Estimated by a model fitted to DFT

Compound  Symmetry  System  Theory  Migration barrier [eV]
diamond-cubic Si  Fd-3m  diffusion of Si-site Re via Si vacancies, q=+2  surrogate r²SCAN  2.15
zinc-blende TeZn  F-43m  diffusion of Zn-site Mn via Zn vacancies, q=+1  surrogate r²SCAN  1.53
Si2N2O  Cmc21  Ag migration by the interstitial mechanism, orthorhombic, charge -1  estimated r²SCAN  0.57
CaF2  Fm-3m  B migration by the vacancy mechanism, fluorite-type, on Ca's site, paired with a vacancy of Ca, charge -1  ML-estimated r²SCAN  1.5
hexagonal La2O3  P-3m1  diffusion of interstitial C, q=0  surrogate HSE  1.73
wurtzite GaN  P63mc  diffusion of Ga-site As via Ga vacancies, q=-1  ML-estimated HSE  2.92
diamond-cubic C  Fd-3m  diffusion of interstitial Cu, q=-1  estimated r²SCAN  1.71
rutile GeO2  P42/mnm  diffusion of interstitial Co, q=+3  ML-predicted r²SCAN  2.05